Surrogate-model predictions for known or invented materials (not calculations).

formula, method, separation between the metal and substrate slabs [Å]
Si-terminated FeSi-structured CoSi(111) with a Rh(111) overlayer, ML-r²SCAN+rVV10, 1.46
Cu(001) on Y2O3(110) (bixbyite structure), ML-r²SCAN+rVV10, 2.14
Ti-terminated orthorhombic perovskite-structured CaTiO3(010) with an Ag(001) overlayer, ML-r²SCAN+rVV10, 2.24
Cd(0001) on TiC(110) (rock salt structure), ML-r²SCAN+rVV10, 2.16
La-terminated X1 oxyorthosilicate-structured La2SiO5(010) with a CoAl(110) overlayer, ML-r²SCAN+rVV10, 1.89
C40-structured TaSi2(0001) with a Mo(110) overlayer, ML-r²SCAN+rVV10, 2.17
Co(0001) on MgWO4(−111) (wolframite structure), ML-r²SCAN+rVV10, 1.55
Sc-terminated aluminium diboride-structured ScB2(11−21) with an Ag(111) overlayer, ML-r²SCAN+rVV10, 1.95
calcite-structured MgCO3(10−14) with a La(111) overlayer, ML-r²SCAN+rVV10, 2.33
Zr(0001) on WO2(100) (tugarinovite structure), ML-r²SCAN+rVV10, 1.44
Al-terminated 312 MAX-structured Ti3AlC2(0001) with a Pt(001) overlayer, ML-r²SCAN+rVV10, 1.82
δ-MoN-structured MoN(0001) with a Nb(110) overlayer, ML-r²SCAN+rVV10, 1.19
X1 oxyorthosilicate-structured La2SiO5(100) with a K(110) overlayer, ML-r²SCAN+rVV10, 2.41
TiO2(101) (anatase type) with a Cu3Au(111) overlayer, ML-r²SCAN+rVV10, 2.03
B-terminated aluminium diboride-structured TiB2(0001) with a Pb(111) overlayer, ML-r²SCAN+rVV10, 2.36
B-terminated aluminium diboride-structured ZrB2(0001) with a K(110) overlayer, ML-r²SCAN+rVV10, 2.39
Al3Sc(111) on Hf-ended SrHfO3(101) (orthorhombic perovskite structure), ML-r²SCAN+rVV10, 2.03
BN(110) (zinc blende type) with a Co(0001) overlayer, ML-r²SCAN+rVV10, 1.88
ζ-Fe2N-structured Mo2C(111) with a Tl(0001) overlayer, ML-r²SCAN+rVV10, 1.63
Zn(0001) on V-ended V2AlC(0001) (211 MAX structure), ML-r²SCAN+rVV10, 2.14
paratellurite-structured TeO2(101) with a Ni(001) overlayer, ML-r²SCAN+rVV10, 1.63
orthorhombic perovskite-structured LaInO3(001) with a Sb(0001) overlayer, ML-r²SCAN+rVV10, 2.18
ZrO2(101) (tetragonal zirconia type) with an AgMg(110) overlayer, ML-r²SCAN+rVV10, 1.93
WC-terminated ζ-Fe2N-structured W2C(110) with a Fe(110) overlayer, ML-r²SCAN+rVV10, 1.42